Output of a DFT surrogate for materials that may not exist (not calculations).

With ML-r2SCAN+rVV10, we obtain for Fd-3m MgCu2(100) on Fddd TiSi2(001) a Φ(MgCu2) − Φ(TiSi2) of 0.68 eV.
With ML-r2SCAN+rVV10, we obtain for Pmc21 ScAlN2(010) [wurtzite (10-10)] on P-3m1 La2O2S(0001), fit 3 a d_min (film–substrate) of 2.09 Å.